The following values are all machine-learning estimates of the named functional's results, rather than calculations or measurements. Some random noise has been added.

The relaxed interfacial work of separation obtained with estimated r2SCAN for an overlayer of Ag(001) on Ta2B(101) (CuAl2 structure) with Cl at an areal density of 9.2 nm^-2 at the buried interface (remark: not checked against measurements) is 0.19 J/m².
Within estimated r2SCAN+rVV10, the relaxed work of adhesion for Ir(001)/Ta3N5(011) (pseudobrookite structure) with Cl at 2.7 atoms per nm² between film and substrate (remark: this method failed its lab check) comes to about 1.0 J/m2.
Estimated r2SCAN+rVV10 puts the relaxed work of separation (impurity left on the energetically preferred surface) for the Ni(001)-on-MgO(001) (rock salt structure) interface carrying C at 0.62 monolayer coverage (remark: this method failed a lab check: a work of adhesion's change between two substrates) at about 0.6 J/m2.
Note that the estimated r2SCAN relaxed work of separation (impurity left on the energetically preferred surface) for Re(0001)/TaN-ended TaN(11-21) (ε-TaN structure) with B at an areal density of 11.4 nm^-2 between film and substrate (remark: not checked against measurements) is about 3.75 J/m².
Note on Mg(0001) bonded to Sc2O3(110) (bixbyite structure) with 11.0 atoms of O per square nanometre in between (remark: this method failed a lab check: a work of adhesion's change between two substrates): interfacial work of separation with estimated r2SCAN+rVV10 is 1.5 J/m².
In the case of TiN(001) bonded to pseudobrookite-type Ta3N5(110) with Cl at a dose of 4.4e14 cm^-2 in between (remark: not checked against measurements), the relaxed separation work from estimated r2SCAN is about 0.13 J/m².
The table lists the estimated r2SCAN separation energy per unit area (after relaxation, impurity kept on the side that minimizes the energy) for Ga(010) in contact with Y2O3(110) (bixbyite structure) across an interface containing Mn at a dose of 3.8e14 cm^-2 (remark: not checked against measurements) as 1.0 J/m2.
We consider In(101) on FeSi-type RhSi(110) with 10.8 atoms/nm² of B where the two meet (remark: not checked against measurements), for which the estimated r2SCAN relaxed separation energy per unit area is 1.0 J/m2.
For the work of separation after relaxation of the CuZn(110)-on-Mg-ended cubic perovskite-type KMgF3(001) interface carrying 9.6 atoms/nm² of Cl (remark: not checked against measurements), estimated r2SCAN yields about 0.24 J/m2.
Property: relaxed interfacial work of separation; system: the Os(0001)/TiSi2(010) (C54 structure) interface after the addition of a sheet density of 4.9e14 F atoms per cm² (remark: not checked against measurements); estimated r2SCAN value: 1.8 J/m2.
Method: estimated r2SCAN; property: interfacial work of separation (both surfaces relaxed, impurity retained by the one that binds it more strongly); structure: the Ir(111)/RuO2(110) (rutile structure) stack with F at a coverage of 0.42 ML between the layers (remark: not checked against measurements); value: 1.2 J/m2.
Estimated r2SCAN puts the work of separation for a layer of Y(0001) on a substrate of HfO2(210) (polar orthorhombic hafnia structure) with H at a dose of 9.6e14 cm^-2 sandwiched between them (remark: not checked against measurements) at about 2.2 J/m2.
